Machine-learning estimates for known or invented materials (not first-principles results)

ML-r2SCAN+rVV10 with HSE06 band edges run on ruthenium disulfide (100) (Pa-3)/zinc telluride (110) (F-43m) finished: valence-band offset (RuS2 minus ZnTe) = -0.69 eV
ML-r2SCAN+rVV10 with HSE06 band edges run on F-43m CdS(110) on Imma Zn2SnO4(010) [spinel (110)] finished: valence-band offset (CdS minus Zn2SnO4) = 0.76 eV